Within ML-r2SCAN meta-GGA, the (001) surface of Mg3Si (P42/n) is found to have a surface formation energy of 0.78 J/m^2.
Within ML-r2SCAN, quasi-harmonic to first order, Co16 Ga7 Sc6 (Fm-3m) is found to have an αV/3 at room temperature (r2SCAN) of 11.3 ×10⁻⁶ K⁻¹.
The (001) surface of HfAs (Cmcm) was studied in an ML model of the study of adsorption in HSE06 (starting from r2SCAN's structures), where its HSE06-calculated carbon adsorption energy ΔE_C equals 2.07 eV.
Within ML-r2SCAN+rVV10, Co1 Mo3 P4 (Pm) is found to have a predicted band gap of 0.00 eV.